These notes report only estimates from a machine-learned model of what the named methods would give, not calculations or measurements. Some random noise has been added.

This section concerns an overlayer of Ir(001) on Na2O(111) (antifluorite structure) with S at a coverage of 0.40 ML at the buried interface (remark: not checked against measurements), whose relaxed work of adhesion in estimated r2SCAN is 0.41 J/m².
Within the estimated HSE06 approximation, the capture energy (drop in energy on adding one neutral interstitial to the neutral cluster) for the B_i defect trapped by a vacancy with one Sb on neighbouring lattice sites in germanium takes the value 5.0 eV.
Modelling a film of Ag(111) on rutile-type GeO2(101) with S impurities at 1.1e15 cm⁻² at the interface (remark: this method failed a lab check: a work of adhesion's change between two substrates) with estimated r2SCAN+rVV10, one finds that the work of adhesion (energy per area to part the interface into relaxed surfaces, leaving the impurity where the energy is lower) is 0.4 J/m2.
The estimated HSE06 number for the binding energy (neutral pair relative to its separate neutral parts, positive if bound) of the Cu interstitial with a single F atom replacing N as its nearest neighbour in bulk hexagonal BN is 3.55 eV.
Density functional theory with estimated r2SCAN puts the minimum segregation energy (interface minus semiconductor interior, at the most favourable site) for one Sb atom in place of a host Si atom at the junction of Nb3Ga2 and SiGe(110) (remark: an idealized interface) at -0.9 eV.
The pair binding strength (energy by which the neutral pair lies below its separate neutral constituents) obtained with estimated HSE06 for the first-neighbour pair formed by a single C atom replacing Y and an interstitial Mn atom in bixbyite Y2O3 is about 4.3 eV.
